* wolframite-type InNbO4(110)/tetragonal BaTiO3(100) junction, lattice match 2: ML-r2SCAN+rVV10 (remark: this method failed a lab check) work of separation 1.64 J m-2